A fitted model's guesses

ML-r2SCAN+rVV10 run on orthorhombic YF3(010) on orthorhombic LaGaO3(100) (remark: this method failed a lab check) finished: ideal work of separation = 1.4 J/m^2
ML-HSE06 run on Ga8TaNb7O32 (Cm), Nb antisite on the O site (remark: further charges may be stable) finished: (0/-) defect level above the top of the valence band = 4.0 eV
ML-r2SCAN+U run on BaEuZn2O2Se2 (R3) finished: average electron effective mass = 0.3 m0
ML-r2SCAN, averaged at 300 K, over all directions run on Cu3GaSc10Se18 (P1) finished: mean hole effective mass mh* = 1.1 m0
ML-r2SCAN+rVV10 with HSE06 band edges run on Pb(001) on top of LaScO3(100) finished: Schottky barrier Φn = 2.4 eV
ML-HSE06 run on B3C26N3 (R3m), substitutional P on the C site (remark: further charges may be stable) finished: (0/-) defect level above the top of the valence band = 1.6 eV
ML-HSE06 run on Zn32PoO16S15 (100) surface (I-4), from the bulk band edges finished: ionization potential = 5.9 eV
ML-r2SCAN, quasi-harmonic to first order run on Be2CO4 (I-42d) finished: r²SCAN orientation-averaged coefficient of linear thermal expansion at 300 K = 4 10⁻⁶/K
ML-PBEsol run on TiSnS2 (P63/mmc) finished: compression modulus = 70 GPa
ML-r2SCAN+rVV10 run on Bi2MnSnS6 (Pmn21) finished: formation enthalpy = -0.6 eV atom⁻¹
ML-r2SCAN+rVV10 with HSE06 band edges run on Re(10-10) contact to 1L-PtSe2 (remark: this method failed a lab check) finished: Schottky barrier Φn = 1.5 eV
ML-r2SCAN+rVV10 run on Ge0.27Te0.26Se0.32S0.15 glass (remark: a learned potential made the glass) finished: mass density = 4.3 g/cm³
ML-HSE06 run on MgGaAlS4 (P4/nbm) finished: high-frequency dielectric constant ε∞ = 4.5
ML-r2SCAN+rVV10 run on Pt3Sn(111) on top of YAlO3(001) (remark: this method failed a lab check) finished: ideal work of separation = 1.3 J/m^2
ML-r2SCAN run on Rb2PaSbO6 (I4/mmm) finished: mh = 2.0 m0
ML-r2SCAN+U on a learned potential's paths run on Mg2YFe2AlO7 (Ima2), vacancy-mediated Mg self-diffusion, ion charge: 2, path: the easiest finished: activation energy for migration = 1.1 eV